Surrogate-model predictions

FeNi₃(111)/Ta(100)
functional: ML-estimated r²SCAN+rVV10
W_sep: 4.49 J/m²

I222 Ag2BaSnSe4(001) on P-3m1 La2O3(01-11)
functional: ML-estimated r²SCAN+rVV10
W_sep: 0.62 J/m²

TlI(111)/AgGaSe₂(110)
functional: ML-estimated r²SCAN+rVV10
W_sep: 0.43 J/m²

Cu(001) on Li2O(110) (antifluorite structure)
functional: ML-estimated r²SCAN+rVV10
remark: this method failed a lab check: a work of adhesion's change between two substrates
W_sep: 1.11 J/m²

Pd₃Sn(100)/CaZn₂P₂(10-11)
functional: ML-estimated r²SCAN+rVV10
remark: this method failed a lab check: work of separation
W_sep: 2 J/m²

Al(111)/TiSb₂(110)
functional: ML-estimated r²SCAN+rVV10
W_sep: 1.75 J/m²

Ru(0001)/CaAg(010)
functional: ML-estimated r²SCAN+rVV10
W_sep: 2.53 J/m²

ScTe(10-11)/Pd(111)
functional: ML-estimated r²SCAN+rVV10
W_sep: 3.68 J/m²

Gd₂BiO₂(101)/NaMgF₃(010)
functional: ML-estimated r²SCAN+rVV10
remark: this method failed a lab check: work of separation
W_sep: 1 J/m²

PdTe(10-10)/NaCl(100)
functional: ML-estimated r²SCAN+rVV10
remark: this method failed a lab check: work of separation
W_sep: 0.19 J/m²

Ta₂Si(211)/NiB(111)
functional: ML-estimated r²SCAN+rVV10
W_sep: 4.05 J/m²

P21212 Pd7Se4(010) on I41md NbAs(001)
functional: ML-estimated r²SCAN+rVV10
W_sep: 3.78 J/m²

Tb(0001)/Y₆WO₁₂(01-12)
functional: ML-estimated r²SCAN+rVV10
remark: this method failed a lab check: work of separation
W_sep: 2.26 J/m²

I4/mmm In(110) on P-3m1 CaMg2Bi2(0001)
functional: ML-estimated r²SCAN+rVV10
remark: this method failed a lab check: work of separation
W_sep: 0.73 J/m²

interface between V(110) and Mo₂C(111)
functional: ML-estimated r²SCAN+rVV10
remark: this method has passed no lab check, and failed one on pairs that react
W_sep: 4.72 J/m²

Cu(111)/Pd₁₃Te₃(111)
functional: ML-estimated r²SCAN+rVV10
W_sep: 2.91 J/m²

LuRh₂(111)/BeO(10-10)
functional: ML-estimated r²SCAN+rVV10
remark: this method failed a lab check: work of separation
W_sep: 1.84 J/m²

HfS₂(0001)/PbTe(100)
functional: ML-estimated r²SCAN+rVV10
W_sep: 0.33 J/m²

ErMg(111)/Na₃Sb(0001)
functional: ML-estimated r²SCAN+rVV10
remark: this method failed a lab check: work of separation
W_sep: 1.13 J/m²

AuZn(100)/FeNi₃(110)
functional: ML-estimated r²SCAN+rVV10
W_sep: 3.86 J/m²

BiTi₈O₇(010)/Sc₂O₂S(0001)
functional: ML-estimated r²SCAN+rVV10
remark: this method failed a lab check: work of separation
W_sep: 1.17 J/m²

ScB₁₂(111)/Ta₂AlC(0001)
functional: ML-estimated r²SCAN+rVV10
W_sep: 8.03 J/m²

Fm-3m Al(100) on Immm Rb2PtS2(011)
functional: ML-estimated r²SCAN+rVV10
remark: this method failed a lab check: work of separation
W_sep: 0.38 J/m²

Cd(10-10)/tetragonal HfO₂(101)
functional: ML-estimated r²SCAN+rVV10
remark: this method failed a lab check: work of separation
W_sep: 0.57 J/m²

Lu(10-10)/RbNdSe₂(0001)
functional: ML-estimated r²SCAN+rVV10
remark: this method failed a lab check: work of separation
W_sep: 0.31 J/m²

Ce(111) on Zr-ended Zr2SnC(0001) (211 MAX structure)
functional: ML-estimated r²SCAN+rVV10
remark: this method has passed no lab check, and failed one on pairs that react
W_sep: 2.65 J/m²

interface between Sn(100) and Ti-ended Ti₃AlC₂(0001)
functional: ML-estimated r²SCAN+rVV10
remark: this method has passed no lab check, and failed one on pairs that react
W_sep: 3.28 J/m²

Fd-3m Bi2Ir2O7(111) on I4/mmm TiGa3(112)
functional: ML-estimated r²SCAN+rVV10
W_sep: 2.38 J/m²

NiAl(111)/Pd₃Te₂(021)
functional: ML-estimated r²SCAN+rVV10
W_sep: 2.93 J/m²

YNi₂(100)/Mn₂Au(001)
functional: ML-estimated r²SCAN+rVV10
W_sep: 3.19 J/m²

RuAl(100)/OsP₂(010)
functional: ML-estimated r²SCAN+rVV10
remark: this method failed a lab check: work of separation
W_sep: 4.72 J/m²

I4/m Zr5Te4(110) on P-3m1 Ta2C(10-10)
functional: ML-estimated r²SCAN+rVV10
W_sep: 2.39 J/m²